- monoclinic CuCdAlTe3 (Cm), Mg_Cu center: ML-r2SCAN+rVV10 with HSE06 band edges (remark: further charges may be stable) (+1/0) CTL above the VBM 1.49 eV
- amorphous Mg63Si29Al6Sc2 oxide: ML-DFT (r2SCAN) (remark: a learned potential made the glass) form. energy -2.94 eV atom⁻¹
- melt-quenched amorphous Ti0.71Bi0.19Ta0.1O1.955: ML-r2SCAN with HSE06's shift (remark: a learned potential made the glass; this method failed a lab check) estimated Tauc gap 3.82 eV
- BaLaPd2Sn4 (Amm2): ML-DFT (r2SCAN) shear modulus μ 27.0 GPa
- tetragonal ZnMnSnO4 (P4122), at 300 K: ML-r2SCAN+U isotope-pure lattice thermal conductivity (LTC) 7.9 W/m·K
- monoclinic Tl2UPu2S6 (C2/m): ML-r2SCAN+rVV10 formation enthalpy -1.58 eV atom⁻¹
- tetragonal Be4Te3Se (P-4m2), S_Te center: ML-hybrid DFT (HSE06) (remark: further charges may be stable) (0/-1) CTL above the VBM 2.53 eV
- NbS/AlN (0001): ML-r2SCAN with HSE06 band edges (remark: this method failed a lab check) barrier height ΦBn 1.25 eV
- TiCu2Al/6H-SiC (000-1): ML-r2SCAN with HSE06 band edges (remark: this method failed a lab check) barrier height ΦBn 1.37 eV
- tetragonal Ag2GaAlS4 (I-4), As_Ga center: ML-DD-RSH-CAM (remark: further charges may be stable) (+1/0) CTL above the VBM 1.51 eV
- orthorhombic CaZn2Cl6·6H2O (Immm): ML-r2SCAN+rVV10 hole effective mass 3.7 mₑ
- ZrOs/diamond (110): ML-DFT (r2SCAN) specific interface energy γi 3.63 J/m²
- melt-quenched amorphous Si0.54Ta0.46O2.23: ML-DFT (r2SCAN) (remark: a learned potential made the glass) estimated bandgap with tail states 4.02 eV
- triclinic C8H15ClFPO4 (P-1): ML-r2SCAN+rVV10 electron band mass 6.9 mₑ
- (001)-oriented orthorhombic CaAuAl4 surface (Cmcm): ML-DFT (r2SCAN) surface energy per unit area 1.08 J/m²
- monoclinic SmTiO3Cl (C2/m): ML-DFT (r2SCAN) (remark: without LO-TO splitting) ω_max(Γ) 765 cm-1